Properties predicted by machine learning

When NiInCr₄Se₈ [F4̄3m, No. 216] (at 300 kelvin) is calculated with ML-r²SCAN+rVV10, the lattice thermal conductivity κ_pure of isotopically pure material is 7.8 W/(m·K).
We ran ML-r²SCAN+D3 on amorphous As41Ge3Te52S4 (remark: a learned potential made the glass) and found that its formation energy is 0.10 eV atom⁻¹.
When K3SrSi8 [P-3m1] is calculated with ML-r2SCAN, the estimated band-gap energy is 0.00 eV.
We ran ML-r²SCAN on a learned potential's paths on P migration by the vacancy mechanism in MnP4 [P-1] (path: the easiest) and found that its migration energy barrier is 1.20 eV.
We ran ML-r²SCAN+rVV10 on the (100) surface of LaMgAlTe4 [I-4] and found that its valence band maximum below the vacuum level is 5.73 eV.
We ran ML-r2SCAN on HfZr₃VSe₈ [C2/m, No. 12] and found that its bulk modulus K is 52 GPa.
We ran ML-r2SCAN on a V₃Al(110) slab [P4/mmm, No. 123] and found that its work function φ is 4.63 eV.
When the single-layer GeSe/Ru(101̄1) interface is calculated with ML-r²SCAN+rVV10 with HSE06 band edges (remark: this method failed a lab check), the Ec − EF at the interface is 0.75 eV.
When NaTlCuCl₃ [P3̄m1, No. 164] is calculated with ML-r²SCAN+rVV10, the E_f is -1.28 eV atom⁻¹.
We ran ML-r²SCAN+rVV10 with HSE06 band edges on Mg(0001) on Zr-ended SrZrO3(101) (orthorhombic perovskite structure) and found that its Ec − EF at the interface is 1.02 eV.
We ran ML-r²SCAN with HSE06 band edges on the point defect Ba_{Sr} in Sr₃Mg₂Cu₂As₄ [P3̄m1, No. 164] (optimal growth conditions for forming the defect) (remark: further charges may be stable) and found that its defect formation energy at mid-gap is 0.17 eV.
We ran ML-HSE06 on a Dy₃TiO₆(11̄0) slab [P1̄, No. 2] (from the bulk band edges) (remark: 4f levels left out) and found that its valence band maximum below the vacuum level is 3.98 eV.
When amorphous Y61Al28Si11 oxide is calculated with ML-r2SCAN (remark: a learned potential made the glass), the formation energy is -3.47 eV atom⁻¹.
When a dilute Pt impurity in ruthenium [P6₃/mmc, No. 194] is calculated with ML-r2SCAN, the dissolution energy from the elemental solute is 0.10 eV.
We ran ML-r2SCAN on CoInMn₂ [Cmcm, No. 63] and found that its estimated band-gap energy is 0.00 eV.
We ran ML-r²SCAN+rVV10 with HSE06 band edges on the point defect Sc_{Al} in CaAl₂Te₄ [P4/nbm, No. 125] (optimal growth conditions for forming the defect) (remark: further charges may be stable) and found that its defect formation energy at mid-gap is 0.85 eV.
When N on O's site in CuGaO2 [R-3m] is calculated with ML-r²SCAN with HSE06 band edges (remark: further charges may be stable), the acceptor level (0/−) above Ev is 0.52 eV.
We ran ML-r²SCAN with HSE06 band edges on a NbPt₂/SiGe(110) stack (remark: this method failed a lab check) and found that its Ec − EF at the interface is 0.79 eV.
We ran ML-r²SCAN+U on Ba₅FeMn₄O₁₅ [P1, No. 1] and found that its electron effective mass m* is 15.7 mₑ.
When BiF₄ [I4/mmm, No. 139] (at 300 kelvin) is calculated with ML-r²SCAN+rVV10, the lattice thermal conductivity κ_pure of isotopically pure material is 1.67 W/(m·K).
When I4/mmm Ba₃In₂O₆(001)/P2₁2₁2₁ BaGeO₃(001) is calculated with ML-r²SCAN+rVV10 (remark: this method failed a lab check), the work of separation is 0.85 J/m2.
We ran ML-r2SCAN on Cu-doped Au at 550 K and found that its free energy of grain boundary segregation is -0.15 eV.
We ran ML-r2SCAN on the (11-20) surface of Sr6Au2N3Cl [P-3m1] and found that its surface energy per unit area is 0.63 J/m2.
When HoCr₂ [P6₃/mmc, No. 194] is calculated with ML-r2SCAN, the E_f is 0.10 eV atom⁻¹.